Calculated results with some random noise added

α-Al2O3 [R-3c], La substituting for Al paired with a missing Al atom
functional: approximate HSE06
remark: La_Al–v_Al can rearrange into a lower defect; v_Al can rearrange into a lower defect
energy released by the reaction La_Al(0) + v_Al(-1) → La_Al–v_Al(-1): 2.28 eV

4H-SiC, Cl-on-C substitution in the first coordination shell of substitutional Mg on the Si site
functional: approximate HSE06
complex binding energy, Cl_C(+1) + Mg_Si(-2) → Cl_C–Mg_Si(-1): 2.64 eV

c-Si, As_Si-Te_Si complex
functional: approximate HSE06
association energy for As_Si(+1) + Te_Si(0) → As_Si–Te_Si(+1): 0.72 eV

h-BN [P63/mmc], Be on B's site next to a vacancy of N
functional: approximate HSE06
association energy for Be_B(-1) + v_N(0) → Be_B–v_N(-1): 1.74 eV

monoclinic HfO2, complex of La on the Hf site and Si replacing a Hf atom
functional: approximate HSE06
pair binding energy (La_Hf(-1) + Si_Hf(0) → La_Hf–Si_Hf(-1)): 0.88 eV

zinc-blende InP, one Sn atom in place of a host In atom in the first coordination shell of a single N atom replacing P
functional: approximate HSE06
energy lowering upon pairing, N_P(0) + Sn_In(+1) + e⁻ → N_P–Sn_In(0): 0.06 eV

diamond-cubic Ge [Fd-3m], substitutional S on the Ge site next to C at a site normally held by Ge
functional: approximate HSE06
binding energy of the +1 complex: 0.88 eV